At the ML-r2SCAN with HSE06's shift level, amorphous Sb47Ga8Se45 (remark: a learned potential made the glass; this method failed a lab check) shows a predicted Tauc gap of 0.74 eV.
According to ML-r2SCAN with HSE06's shift, amorphous N74Ti14P12 oxide (remark: a learned potential made the glass; this method failed a lab check) has a predicted Tauc gap of 4.03 eV.
According to ML-r2SCAN with HSE06's shift, amorphous Ba51Y34Bi15 oxide (remark: a learned potential made the glass; this method failed a lab check) has a predicted Tauc gap of 3.44 eV.
According to ML-r2SCAN with HSE06's shift, (Al$_{2}$O$_{3}$)$_{0.66}$(Ta$_{2}$O$_{5}$)$_{0.34}$ glass (remark: a learned potential made the glass; this method failed a lab check) has a predicted Tauc gap of 4.97 eV.
At the ML-r2SCAN with HSE06's shift level, amorphous Ta11Te29S60 (remark: a learned potential made the glass; this method failed a lab check) shows a predicted Tauc gap of 1.04 eV.
According to ML-r2SCAN with HSE06's shift, Y$_{0.58}$Si$_{0.37}$Al$_{0.05}$O$_{0.757}$N$_{0.619}$ glass (remark: a learned potential made the glass; this method failed a lab check) has a predicted Tauc gap of 4.01 eV.
At the ML-r2SCAN with HSE06's shift level, amorphous La53Sc47 oxynitride with 10% N (remark: a learned potential made the glass; this method failed a lab check) shows a predicted Tauc gap of 3.72 eV.
At the ML-r2SCAN with HSE06's shift level, amorphous As48Sb11Se41 (remark: a learned potential made the glass; this method failed a lab check) shows a predicted Tauc gap of 1.19 eV.